Machine-learning estimates, not calculations

Calculations on a single F interstitial directly beside the Cu-on-Zr substitution in monoclinic ZrO2 with surrogate HSE06 (remark: shallow levels aren't counted) yield a -2/-3 level relative to the VBM of 2.67 eV.
Calculations on an O_i interstitial beside Ga at a S site in bulk 2H-WS2 with ML-predicted HSE06 (remark: shallow levels aren't counted) yield a +1/0 charge-state transition energy above the VBM of 0.4 eV.